two-layer MnC₂O₂S₂; ML-r²SCAN+rVV10 (remark: this method failed a lab check); work of separation 0.226 J/m²
crystalline Ru₃Y on top of a-ZrO₂, interfacial oxygen 4.5 nm⁻²; ML-r2SCAN (remark: a learned potential made the glass); unrelaxed work of separation 3.79 J/m²
In3CrS4 in P2/m; ML-r2SCAN; plasma frequency 2.01 eV
Ca₂N–ML BiOI interface; ML-r²SCAN+rVV10; unrelaxed work of separation 1.36 J/m²
SrSn in Cmcm, neutral Sn vacancy, Sn-rich; ML-r2SCAN; formation energy 1.90 eV
Ibam SiS2(010) on Fd-3m Ge(100), fit 2; ML-r²SCAN+rVV10 with HSE06 band edges; valence offset (film less substrate) -2.74 eV
TiTe₂–ML ZrSe₂ interface; ML-r²SCAN+rVV10; unrelaxed work of separation 0.27 J/m²
Ge14PC8N31 in R-3c, Sb on Ge's site; ML-HSE06 (remark: further charges may be stable); transition level above valence band (+1/0) 2.09 eV
Y₂NiSiO₆ in No. 14; ML-r²SCAN+U and HSE06; electronic permittivity 3.96
Cs₄Na₃LiPu₄Br₁₈Cl₆ in No. 2; ML-r²SCAN+rVV10; formation energy -1.90 eV per atom
LiCoSe₂ in No. 164; ML-r2SCAN; electron effective mass 0.65 electron masses
HfFe on top of a-HfO₂; ML-r2SCAN (remark: a learned potential made the glass; this method failed a lab check); effective work function 3.62 eV
FeInZn₄ in No. 65; ML-r2SCAN; formation energy 0.05 eV per atom
amorphous Fe54Te22Ni24; ML-r2SCAN (remark: a learned potential made the glass); formation energy 0.06 eV/atom
rhombohedral trifluoride-structured AlF₃(11−20)–Ru(0001) interface; ML-r²SCAN+rVV10 with HSE06 band edges; electron barrier 2.28 eV
YTi₂N₃ in No. 164; ML-r2SCAN; phonon-limited resistivity at 300 K 37.1 μΩ cm
YSc3Te6 in Fddd; ML-r2SCAN; hole mass 0.33 m_e
Ti₅Ga₄Si₁₃Se₇₈ glass (at.%); ML-r²SCAN with HSE06's shift (remark: a learned potential made the glass; this method failed a lab check); estimated Tauc gap 1.55 eV
Y7Ru2Bi2 in P-31m, (10-11) surface; ML-r2SCAN; adsorption energy of O by r2SCAN -3.24 eV
In₃₉S₆₁ glass (at.%); ML-r2SCAN (remark: a learned potential made the glass); static dielectric constant 16.0
Al₀.₅Si₀.₅O₁.₄₇₆N₀.₁₈₂ glass; ML-r²SCAN+rVV10 (remark: a learned potential made the glass); Young's modulus 117 GPa
InBr(010) on top of WSe₂(0001); ML-r²SCAN+rVV10 with HSE06 band edges; valence offset (film less substrate) 0.52 eV
stack with a mixed oxide of niobium (75%) and lead (25%) between amorphous SiO₂ and amorphous HfO₂; ML-r2SCAN (remark: a learned potential made the glass; this method failed a lab check; the HfO2 is largely crystalline); threshold shift -0.364 V
Ga₀.₁₈₇₅In₀.₈₁₂₅As/In₀.₅Ga₀.₅As₀.₂₅P₀.₃₁₂₅Sb₀.₄₃₇₅ interface, strained to InP (001); ML-HSE06 + SOC (remark: this method failed a lab check); electron barrier from the first layer into the second 0.52 eV
MoIr₃ deposited on α-Ga₂O₃(0001); ML-r2SCAN; interface energy 2.46 J/m²
Sn₂OS₃ in No. 12; ML-r2SCAN; bulk modulus 35.3 GPa
Rb₂Zn₂Cu₄Sn₂S₁₁ in No. 2; ML-r2SCAN; hole mass 2.66 m_e
Co₂Si deposited on Si(110), with F segregation; ML-r2SCAN; interface energy -0.37 J/m²
parkerite-type Rh₃Bi₂Se₂ (11-2) surface; an ML model of the study of adsorption in HSE06 (starting from r²SCAN's structures); adsorption energy of H by HSE06 -0.11 eV
Y₂H₂Br₃Cl in No. 156; ML-r²SCAN+rVV10; electron effective mass 1.86 electron masses
Be₂Si₂C₃ in No. 118, phosphorus substitutional on carbon; ML-HSE06 (remark: further charges may be stable); transition level above valence band (0/-1) 2.06 eV
Ge3H4O2N2 in C2/c; ML-r2SCAN; electronic permittivity by r2SCAN 3.40